Estimated by a model fitted to DFT

| crystal | symmetry | case | functional | result |
|---|---|---|---|---|
| 4H-silicon carbide | - | gallium atom occupying a silicon lattice site paired with a vanadium atom occupying a silicon lattice site | ML-predicted hybrid DFT (HSE06) | binding energy (isolated defects minus complex) for Fermi level at the valence band maximum 0.39 eV |
| monoclinic zirconium oxide | #14 | arsenic–fluorine defect pair (As_{Zr}–Fᵢ) | ML-predicted hybrid DFT (HSE06) | binding energy (isolated defects minus complex) for As_{Zr}⁺¹ + Fᵢ⁰ → (As_{Zr}-Fᵢ)⁺¹ 0.31 eV |
| HfO₂ (hafnium dioxide) | #29 | silicon–tungsten defect pair (Si_{Hf}–W_{Hf}) | ML-estimated hybrid DFT (HSE06) | binding energy (isolated defects minus complex) for Si_{Hf}⁺¹ + W_{Hf}⁺² + h⁺ → (Si_{Hf}-W_{Hf})⁺⁴ 0.21 eV |
| diamond cubic Si | Fd-3m | Au on Si's site next to Mg on Si's site | ML-hybrid DFT (HSE06) | binding energy (isolated defects minus complex) for Au_{Si}⁰ + Mg_{Si}⁰ → (Au_{Si}-Mg_{Si})⁰ 2.08 eV |
| GaN (gallium(III) nitride) | - | indium–potassium defect pair (In_{Ga}–K_{Ga}) | ML-predicted hybrid DFT (HSE06) | binding energy (isolated defects minus complex) for In_{Ga}⁰ + K_{Ga}⁰ → (In_{Ga}-K_{Ga})⁰ 0.07 eV |
| molybdenite (molybdenum(IV) sulfide) | #194 | copper–nitrogen defect pair (Cuᵢ–Nᵢ) | surrogate hybrid DFT (HSE06) | binding energy (isolated defects minus complex) for Cuᵢ⁺¹ + Nᵢ⁰ → (Cuᵢ-Nᵢ)⁺¹ 0.49 eV |
| zinc-blende GaAs | F-43m | Zn on Ga's site next to interstitial N | ML-hybrid DFT (HSE06) | binding energy (isolated defects minus complex) for Fermi level at the conduction band minimum -0.29 eV |
| cubic diamond (carbon) | - | cobalt–sodium defect pair (Coᵢ–Naᵢ) | surrogate hybrid DFT (HSE06) | binding energy (isolated defects minus complex) for neutral defects 2.31 eV |